1. SrLaCuS3 [Pnma], neutral Sr vacancy, Sr-rich: ML-r²SCAN ΔEf 5.91 eV
2. strontium titanium trioxide [Pnma, #62], point defect V_Ti⁰, Ti-rich regime: ML-r²SCAN ΔEf 14.24 eV
3. Cu₃EuGe₁₀La₄ [Pmm2, #25], point defect V_Cu⁰, Cu-rich regime: ML-r²SCAN ΔEf 0.66 eV
4. yttrium nickelate [R3̄m, #166], point defect V_O⁰, O-rich regime: ML-r²SCAN ΔEf 1.77 eV
5. As₅HfSc₄ [I4/m, #87], point defect V_As⁰, As-rich regime: ML-r²SCAN ΔEf 3.79 eV
6. BaTi2O5 [Cmcm], neutral O vacancy, O-rich: ML-r2SCAN+U ΔEf 5.00 eV
7. TiCo2 [Cmcm], neutral Co vacancy, Co-rich: ML-r²SCAN ΔEf 1.56 eV
8. AuBa₂Pt [Amm2, #38], point defect V_Au⁰, Au-rich regime: ML-r²SCAN ΔEf 1.39 eV